Calculated results with some random noise added

At the approximate HSE06 hybrid DFT level, F on C's site next to a vacancy of Si in 4H-SiC in P63mc (remark: v_Si can rearrange into a lower defect) shows a binding energy (positive if they attract) (F_C(+1) + v_Si(-3) → F_C–v_Si(-2)) of 4.25 eV.

At the approximate HSE06 hybrid DFT level, a pair made of F replacing O and Sn replacing Hf (FO–SnHf) in m-HfO$_{2}$ shows a binding energy (positive if they attract) (F_O(+1) + Sn_Hf(-2) → F_O–Sn_Hf(-1)) of 0.93 eV.

According to approximate HSE06 hybrid DFT, a pair made of Be replacing Ga and O replacing N (BeGa–ON) in α-GaN has a binding energy (positive if they attract) (Fermi level at the conduction band's bottom) of 1.05 eV.

According to approximate HSE06 hybrid DFT, a pair made of B replacing Al and S replacing N (BAl–SN) in w-AlN has a binding energy (positive if they attract) (B_Al(0) + S_N(+1) → B_Al–S_N(+1)) of 1.12 eV.

According to approximate HSE06 hybrid DFT, a pair made of Al replacing Hf and Si replacing Hf (AlHf–SiHf) in HfZrO$_{4}$ in Pc, monoclinic (ordered arrangement of the alloy atoms) (remark: the host may rearrange around Al_Hf–Si_Hf(+1)) has a binding energy (positive if they attract) (Al_Hf(0) + Si_Hf(+1) → Al_Hf–Si_Hf(+1)) of 0.81 eV.

According to approximate HSE06 hybrid DFT, a pair made of Sn replacing In and Zn on the Ga site (SnIn–ZnGa) in InGaZnO$_{4}$ in P2/m, monoclinic (ordered arrangement of the alloy atoms) has a transition level below conduction band (+1/0) of 2.26 eV.

At the approximate HSE06 hybrid DFT level, a pair made of Si on the Hf site and a missing Hf atom (SiHf–VHf) in HfSiO$_{4}$ in I4$_{1}$/amd, tetragonal (remark: the host may rearrange around Si_Hf–v_Hf(+1); the host may rearrange around v_Hf(+1)) shows a binding energy (positive if they attract) (Si_Hf(0) + v_Hf(+1) → Si_Hf–v_Hf(+1)) of 1.88 eV.

According to approximate HSE06 hybrid DFT, a pair made of Hf replacing In and Ti replacing In (HfIn–TiIn) in c-In$_{2}$O$_{3}$ has a binding energy (positive if they attract) (Hf_In(+1) + Ti_In(+1) → Hf_In–Ti_In(+2)) of -0.05 eV.

At the approximate HSE06 hybrid DFT level, a pair made of Ga replacing Zr and Nb replacing Zr (GaZr–NbZr) in baddeleyite (ZrO$_{2}$) shows a transition level below conduction band (-1/-2) of 0.59 eV.

According to approximate HSE06 hybrid DFT, a pair made of C replacing O and Li replacing Ga (CO–LiGa) in β-Ga$_{2}$O$_{3}$ in C2/m, monoclinic (remark: C_O–Li_Ga(-1) has rearranged away from the named sites) has a binding energy (positive if they attract) (C_O(+1) + Li_Ga(-2) → C_O–Li_Ga(-1)) of 0.96 eV.

At the approximate r2SCAN meta-GGA level, Mg$_\text{i}$ diffusion in GeO$_{2}$ in P3$_{1}$21, trigonal (α-quartz, 2+ charge state) shows a migration barrier (along [0 0 1]) of 0.1 eV.

At the approximate HSE06 hybrid DFT level, a pair made of a substitutional Sn atom and the Fe interstitial (Sn$_\text{Si}$–Fe$_\text{i}$) in diamond cubic Si shows a binding energy (positive if they attract) (Fermi level at mid-gap) of 0.36 eV.

At the approximate HSE06 hybrid DFT level, a pair made of Mg replacing Ti and a missing O atom (MgTi–VO) in rutile TiO$_{2}$ in P4$_{2}$/mnm, tetragonal (remark: sensitive to the host's soft mode) shows a transition level above valence band (0/-1) of 3.15 eV.

According to approximate HSE06 hybrid DFT, Cu on Ga's site next to Si on As's site in zinc-blende GaAs in F-43m (remark: Cu_Ga–Si_As can rearrange into a lower defect) has a binding energy (positive if they attract) (Cu_Ga(0) + Si_As(-1) → Cu_Ga–Si_As(-1)) of 0.64 eV.

At the approximate HSE06 hybrid DFT level, a pair made of N replacing O and Zn replacing Al (NO–ZnAl) in α-Al$_{2}$O$_{3}$ shows a transition level above valence band (0/-1) of 1.93 eV.

According to approximate HSE06 hybrid DFT, a pair made of F replacing O and Ge replacing Si (FO–GeSi) in α-quartz SiO$_{2}$ has a binding energy (positive if they attract) (F_O(-1) + Ge_Si(0) → F_O–Ge_Si(-1)) of 2.05 eV.

According to approximate r2SCAN meta-GGA, v$_\text{Te}$-mediated Cl$_\text{Te}$ diffusion in ZnTe in F$\bar{4}$3m, cubic (zinc-blende, 1+ charge state) has a migration barrier (in all three dimensions) of 1.8 eV.

At the approximate HSE06 hybrid DFT level, a pair made of C replacing S and N replacing S (CS–NS) in tungstenite (WS$_{2}$) in P6$_{3}$/mmc, hexagonal (remark: C_S–N_S(-2) has its parts in two layers; C_S–N_S(-3) has its parts in two layers; at or just beyond a band edge in HSE06) shows a transition level below conduction band (-2/-3) of 0 eV.

According to approximate HSE06 hybrid DFT, Sb on Sn's site next to a vacancy of Sn in rutile SnO2 in P42/mnm (remark: Sb_Sn–v_Sn can rearrange into a lower defect) has a transition level above valence band (-2/-3) of 2.46 eV.

At the approximate HSE06 hybrid DFT level, a pair made of P replacing S and a missing Mo atom (PS–VMo) in 2H-MoS$_{2}$ (remark: P_S–v_Mo(0) can rearrange into a lower defect; P_S–v_Mo(-1) can rearrange into a lower defect; P_S–v_Mo can rearrange into a lower defect) shows a transition level above valence band (0/-1) of 0.19 eV.

At the approximate HSE06 hybrid DFT level, a pair made of La replacing Ca and O replacing F (LaCa–OF) in alpha-CaF$_{2}$ (remark: the host may rearrange around La_Ca–O_F(+2); the host may rearrange around O_F(+2)) shows a binding energy (positive if they attract) (Fermi level at the host's own trapped hole's level) of -0.88 eV.

At the approximate HSE06 hybrid DFT level, Be on C's site next to Si on C's site in C in Fd-3m shows a transition level above valence band (-1/-2) of 4.74 eV.

At the approximate r2SCAN meta-GGA level, v$_\text{Ru}$-mediated Zr$_\text{Ru}$ diffusion in Ru in P6$_{3}$/mmc, hexagonal (hcp) shows a migration barrier (in all three dimensions) of 3.03 eV.

At the approximate HSE06 hybrid DFT level, In$_\text{i}$ diffusion in ZnS in F$\bar{4}$3m, cubic (zinc-blende, 3+ charge state) (remark: In r2SCAN a form with the displaced host atom further from the guest, or the host further rearranged, lies up to 0.3 eV below the lowest compact form) shows a migration barrier (in all three dimensions) of 1.49 eV.

At the approximate HSE06 hybrid DFT level, N on O's site next to a vacancy of Al in rhombohedral LaAlO3 in R-3c shows a transition level above valence band (+2/+1) of 1.13 eV.

At the approximate HSE06 hybrid DFT level, a pair made of P replacing Si and Si on the N site (PSi–SiN) in beta-Si$_{3}$N$_{4}$ in P6$_{3}$/m, hexagonal (remark: P_Si–Si_N(-2) can rearrange into a lower defect; some electrons of P_Si–Si_N(-3) may be the host's own; P_Si–Si_N can rearrange into a lower defect) shows a transition level above valence band (-2/-3) of 5.64 eV.

At the approximate r2SCAN meta-GGA level, v$_\text{Zr}$-mediated Co$_\text{Zr}$ diffusion in ZrN in Fm$\bar{3}$m, cubic (rock-salt) (remark: The lowest form has the vacancy as far from the guest as the definition allows, so they may repel, and be kept together only by the definition) shows a migration barrier (in all three dimensions) of 3.13 eV.